Compound, Method, Remark, n-SBH [eV]
orthorhombic ZnSb (001) with a cubic La (100) overlayer, ML-r²SCAN+rVV10 with HSE06 band edges, this method failed a lab check, 0.4
orthorhombic As2O5 (101) with an orthorhombic Ni2Si (101) overlayer, ML-r²SCAN+rVV10 with HSE06 band edges, this method failed a lab check, 0.4